Machine-learning estimates for real and hypothetical materials (not calculations)

Q: What does ML-r²SCAN+rVV10 give for GeO5W (P-1)?
A: The bulk modulus K is 115 GPa.

Q: What does ML-r²SCAN+rVV10 give for K2Li2PuO4 (C2/m)?
A: The electron effective mass m* is 15.8 m₀.

Task: estimate the ML model of the study of a defect (r²SCAN, against HSE06's band edges) result for interstitial Al in LiBO2 (P21) (remark: further charges may be stable).
Answer: ΔH_f of the defect at E_F = E_VBM + E_g/2 in its most favorable growth limit 4.45 eV

Q: What does ML-DFT-r2SCAN give for a V_{O}^{0} center in O4PdSi (I4_1/a) (O-rich conditions)?
A: The ΔE_f is 1.82 eV.

Q: What does ML-r²SCAN+D4 give for the (10-14) surface of GeAs2Te4 (R-3m)?
A: The ionization potential (IP) is 4.79 eV.

Task: estimate the ML-DFT-r2SCAN result for amorphous Fe67B13Hf13Pt7 (remark: a learned potential made the glass).
Answer: gravimetric density 9.89 g cm⁻³

Task: estimate the ML-rev-vdW-DF2 result for Al3As2Li4S8Y3 (R3).
Answer: enthalpy of formation -1.48 eV/atom

Q: What does ML-r²SCAN+rVV10 with HSE06 band edges give for a cubic TiIr3(110)/rhombohedral NaBiO3(0001) Schottky contact (remark: this method failed a lab check)?
A: The Schottky barrier height for electrons is -0.78 eV.

Q: What does ML-DFT-HSE06 give for CoF12P2 (100) (P-1) (from the bulk band edges)?
A: The ionization potential (IP) is 10.38 eV.

Task: estimate the ML-r²SCAN+rVV10 result for Ga3Mn3Nb2Ni4 (Cmc2_1).
Answer: enthalpy of formation -0.31 eV/atom

Q: What does ML-r²SCAN+rVV10 with HSE06 band edges give for a cubic ScAs(100)/cubic ZnFe2O4(110) Schottky contact (remark: this method failed a lab check)?
A: The Schottky barrier height for electrons is 0.86 eV.

Q: What does ML-DFT-r2SCAN give for the (21-31) surface of Zr2VB6 (P6/mmm)?
A: The work function φ is 4.13 eV.

Q: What does an ML model of an optimally tuned hybrid with spin-orbit coupling give for BaFSe (C2/m)?
A: The estimated E_gap is 3.87 eV.

Q: What does ML-DFT-r2SCAN give for Ru2SrZn2 (101) (I4/mmm)?
A: The surface energy γ is 1.28 J m⁻².

Task: estimate the ML-DFT-r2SCAN result for La3Zn22 (I4_1/amd).
Answer: estimated E_gap 0.00 eV

Q: What does ML-r²SCAN+rVV10 give for CdIn2Se5Zn (C2/m)?
A: The estimated E_gap is 0.69 eV.

Task: estimate the ML-DFT-r2SCAN result for Bi6Cl3FO7 (100) (Pnma).
Answer: ionization potential (IP) 6.91 eV

Task: estimate the ML-DFT-r2SCAN result for Al2C5P2Si5 (R3m).
Answer: bulk modulus K 181 GPa

Task: estimate the ML-r²SCAN with HSE06 band edges result for ScRh on InP(001) (remark: this method failed a lab check).
Answer: Schottky barrier height for electrons 0.18 eV

Q: What does ML-DFT-r2SCAN give for amorphous SiO2/HfO2 with an oxide layer of 75% Yb and 25% Nb (remark: a learned potential made the glass; this method failed a lab check; the HfO2 is largely crystalline)?
A: The ΔVt is -0.135 V.

Q: What does ML-DFT-r2SCAN give for Ir4Nb5Zn (P4/mmm)?
A: The plasma frequency is 6.30 eV.

Q: What does ML-DFT-r2SCAN give for a dilute Sr dopant in silver?
A: The ΔH_sol (elemental solute reference) is 0.23 eV.

Q: What does ML-DFT-r2SCAN give for MnPt8Rh2 (P-4)?
A: The estimated E_gap is 0.00 eV.

Task: estimate the ML-r²SCAN+rVV10 result for amorphous aluminum phosphorus silicon oxide (Al0.78P0.14Si0.08O1.68) (remark: a learned potential made the glass).
Answer: tensile modulus 125 GPa